{"compound": "SiBi", "space_group": "C2/m", "method": "ML-r2SCAN+rVV10", "enthalpy of formation [eV per atom]": 0.1}
{"compound": "Bi solute in Pd at 600 K", "method": "ML-r2SCAN", "free energy of solute segregation to grain boundaries [eV]": -0.4}